A fitted model's guesses for real and hypothetical materials

Task: estimate the ML-r²SCAN + SOC result for CsKS (space group P63/mcm).
Answer: band gap E_g including spin-orbit coupling (r2SCAN) 2.68 eV

Q: What does ML-r²SCAN + SOC give for Ra2CuO2Cl (space group R-3m)?
A: The band gap E_g including spin-orbit coupling (r2SCAN) is 2.38 eV.

Task: estimate the ML-r²SCAN + SOC result for N10H10O3 (space group P-1).
Answer: band gap E_g including spin-orbit coupling (r2SCAN) 3.61 eV

Q: What does ML-r²SCAN + SOC give for C17H12INO (space group P-1)?
A: The band gap E_g including spin-orbit coupling (r2SCAN) is 2.42 eV.

Q: What does ML-r²SCAN + SOC give for BaNb2Xe5F22 (space group Fmmm)?
A: The band gap E_g including spin-orbit coupling (r2SCAN) is 3.40 eV.

Q: What does ML-r²SCAN + SOC give for Ra3CdC2O8 (space group P-3m1)?
A: The band gap E_g including spin-orbit coupling (r2SCAN) is 3.74 eV.

Q: What does ML-r²SCAN + SOC give for SrZr3CS5 (space group Cmcm)?
A: The band gap E_g including spin-orbit coupling (r2SCAN) is 0.31 eV.

Task: estimate the ML-r²SCAN + SOC result for BaCdSiSe4 (space group Ama2).
Answer: band gap E_g including spin-orbit coupling (r2SCAN) 2.52 eV

Task: estimate the ML-r²SCAN + SOC result for Ca6Cd3S3N10 (space group C2/m).
Answer: band gap E_g including spin-orbit coupling (r2SCAN) 1.68 eV

Task: estimate the ML-r²SCAN + SOC result for Mg3AsSb (space group Pm-3m).
Answer: band gap E_g including spin-orbit coupling (r2SCAN) 0.73 eV

Q: What does ML-r²SCAN + SOC give for Mg3ZrHf2N6 (space group C2/m)?
A: The band gap E_g including spin-orbit coupling (r2SCAN) is 1.47 eV.

Q: What does ML-r²SCAN + SOC give for MgGaH5 (space group C2221)?
A: The band gap E_g including spin-orbit coupling (r2SCAN) is 4.19 eV.

Q: What does ML-r²SCAN + SOC give for aluminium tantalate (AlTaO4) (space group Cmmm)?
A: The band gap E_g including spin-orbit coupling (r2SCAN) is 2.51 eV.

Q: What does ML-r²SCAN + SOC give for Sr2B2N3I (space group P21)?
A: The band gap E_g including spin-orbit coupling (r2SCAN) is 3.45 eV.

Q: What does ML-r²SCAN + SOC give for RbAu3SeS (space group P3m1)?
A: The band gap E_g including spin-orbit coupling (r2SCAN) is 1.54 eV.

Q: What does ML-r²SCAN + SOC give for C15H11CrO2S (space group P-1)?
A: The band gap E_g including spin-orbit coupling (r2SCAN) is 1.86 eV.